{"compound": "monoclinic Ca7In3SiN9", "space_group": "Cc, No. 9", "method": "ML-r²SCAN", "electronic permittivity": 5.72}
{"compound": "Nb3AuC", "space_group": "Imma", "method": "ML-r²SCAN", "plasma frequency [eV]": 2.94}
{"compound": "rhombohedral ZnScGaO4", "space_group": "R3m, No. 160", "system": "interstitial Zn (Zn_i) diffusion, ion charge: 2, path: the easiest", "method": "ML-r2SCAN on a learned potential's paths", "migration barrier [eV]": 0.47}
{"compound": "hexagonal CsV3O6(SeO3)2", "space_group": "P6_3, No. 173", "method": "ML-r²SCAN", "mean electron mass [electron masses]": 10.6}
{"compound": "a-Si0.53Ca0.23B0.13Y0.11O1.65", "method": "ML-r2SCAN with HSE06's shift", "remark": "a learned potential made the glass; this method failed a lab check", "predicted Tauc gap [eV]": 6.63}
{"compound": "Im-3m Li(100) on Fm-3m K2SnCl6(110)", "method": "ML-r2SCAN+rVV10 with HSE06 band edges", "remark": "this method failed a lab check", "electron barrier [eV]": -0.20}
{"compound": "PtGa2GeS4", "space_group": "P1", "method": "ML-r²SCAN", "mean lattice thermal conductivity with one isotope of each element at 300 K by the Boltzmann equation in r2SCAN [W/(m K)]": 10.8}
{"compound": "tetragonal La3Si2", "space_group": "P4/mbm, No. 127", "method": "ML-r²SCAN", "energy of formation [eV per atom]": -0.68}